Surrogate-model predictions

Within ML-r2SCAN+rVV10, Ca(001) on Ta2O5(110) (B-type pentoxide structure) (remark: this method failed a lab check: a work of adhesion's change between two substrates) is found to have an ideal work of separation (W_sep) of 1.8 J/m2.
Within ML-r2SCAN+rVV10, a Pd3Sn(110)/RuO2(100) junction is found to have a separation work of 1.8 J/m2.